# Surrogate-model predictions for materials that may not exist (not simulated directly)

1. (110) KYN4H8 surface (space group No. 15), from the bulk band edges: ML-r²SCAN IP 4.18 eV
2. FrF (space group Fm-3m), (110) surface, from the bulk band edges: ML-r²SCAN IP 5.40 eV
3. (11-20) MoSc6O12 surface (space group No. 148), from the bulk band edges: ML-r²SCAN IP 5.18 eV
4. Ca2As2O7 (space group C2/c), (11-1) surface, from the bulk band edges: ML-HSE06 IP 8.25 eV
5. (10-3) CaC2O4N4H6 surface (space group No. 14), from the bulk band edges: ML-HSE06 IP 7.44 eV
6. (001) Rh3BiS6 surface (space group No. 11), from the bulk band edges: ML-r²SCAN IP 4.87 eV
7. (010) Cd2CaF6 surface (space group No. 2), from the bulk band edges: ML-r²SCAN+rVV10 IP 8.53 eV
8. CaCu2O3 (space group Imm2), (100) surface, from the bulk band edges: ML-HSE06 IP 5.38 eV
9. Mg4As6ON12 (space group I-43m), (100) surface, from the bulk band edges: ML-r²SCAN IP 6.39 eV
10. Ca3LaHfTaO9 (space group P21/c), (010) surface, from the bulk band edges: ML-r²SCAN IP 6.30 eV
11. SmGeO3Cl (space group C2/m), (001) surface, from the bulk band edges: ML-r²SCAN (remark: 4f levels left out) IP 7.89 eV
12. CsBa2GaS4 (space group P21/m), (10-1) surface, from the bulk band edges: ML-r²SCAN+rVV10 IP 4.01 eV
13. (001) Ba3B6O11Cl2 surface (space group No. 4), from the bulk band edges: ML-r²SCAN IP 6.42 eV
14. (11-23) AlFe3Ta2Sb surface (space group No. 160), from the bulk band edges: ML-HSE06 IP 4.63 eV
15. Mg2Ca2TeSe3 (space group C2), (001) surface, from the bulk band edges: ML-r²SCAN+rVV10 IP 5.90 eV
16. (10-1) SnAs2O5 surface (space group No. 14), from the bulk band edges: ML-HSE06 IP 7.27 eV
17. (110) TlSbF4 surface (space group No. 198), from the bulk band edges: ML-HSE06 IP 7.26 eV
18. LaCuO2 (space group R-3m), (10-11) surface, from the bulk band edges: ML-HSE06 IP 4.13 eV
19. (10-1) Ba2SiO4 surface (space group No. 14), from the bulk band edges: ML-HSE06 IP 5.94 eV
20. (0001) TiErSbO6 surface (space group No. 163), from the bulk band edges: ML-HSE06 (remark: 4f levels left out) IP 8.09 eV
21. (001) LaAsOSe2 surface (space group No. 129), from the bulk band edges: ML-r²SCAN IP 5.35 eV
22. (0001) Mo2HfO8 surface (space group No. 164), from the bulk band edges: ML-HSE06 IP 9.95 eV
23. Ga2Se3 (space group Imm2), (010) surface, from the bulk band edges: ML-HSE06 IP 6.02 eV
24. (100) Nb2O5 surface (space group No. 12), from the bulk band edges: ML-HSE06 IP 7.97 eV
25. (111) NaSO2 surface (space group No. 13), from the bulk band edges: ML-r²SCAN+rVV10 IP 5.33 eV
26. (010) GaCaBaF7 surface (space group No. 13), from the bulk band edges: ML-HSE06 IP 10.10 eV
27. (-111) W2FeMn4LiO12 surface (space group No. 1), from the bulk band edges: ML-r²SCAN+U IP 5.59 eV
28. (0001) MnGeAs2O6 surface (space group No. 148), from the bulk band edges: ML-r²SCAN+U IP 5.25 eV
29. (10-12) Cr7Ag3O12 surface (space group No. 193), from the bulk band edges: ML-HSE06 IP 5.82 eV
30. Sr2BiSbO6 (space group P21/c), (010) surface, from the bulk band edges: ML-r²SCAN IP 5.45 eV
31. (10-10) InSiO3 surface (space group No. 162), from the bulk band edges: ML-HSE06 IP 7.73 eV
32. (001) CrCd2O5 surface (space group No. 63), from the bulk band edges: ML-HSE06 IP 7.38 eV